formula & space group & functional & estimated band gap with spin-orbit coupling [eV] \\
\hline
Ba6Al9Ga9Au4 & Cmmm & ML-r²SCAN & 0.0 \\
monoclinic Co2NiPd6 & #12 & ML-r²SCAN & 0.0 \\
Mg4NiIrIn2 & P-6m2 & ML-r²SCAN & 0.0 \\
trigonal Cs4Mn2V2In2S11 & #156 & ML-HSE & 2.0 \\
monoclinic Ti2Re3P8Ir3 & #8 & ML-r²SCAN & 0.0 \\
Ra2CaSeO6 & Fm-3m & ML-r²SCAN & 2.8 \\
Mn2Cr2AsPO8 & P-1 & ML-GW (G0W0@r2SCAN) & 3.4 \\
monoclinic Sr2Ni3O8 & #12 & ML-HSE & 2.4 \\
C16H24Br4N2Ir & P1 & ML-HSE & 2.0 \\
triclinic Sc7As3N2 & #1 & ML-r²SCAN & 0.0 \\
monoclinic RbK2UBr6 & #14 & ML-r2SCAN+U & 2.4 \\
monoclinic K3Y2BiS6 & #12 & ML-r2SCAN+rVV10 & 2.6 \\